Neural-network predictions for known or invented materials (not simulated directly):

Task: estimate the ML-HSE06 result for RbSnTe2 (C2/c).
Answer: predicted VBM–CBM gap 1.2 eV

Task: estimate the ML-HSE06 + SOC result for the In0.1875Al0.25Ga0.5625N–GaN heterointerface, (10−10) orientation, at the in-plane lattice constant of GaN (remark: this method failed a lab check).
Answer: valence-band edge of In0.1875Al0.25Ga0.5625N above that of GaN 0.0 eV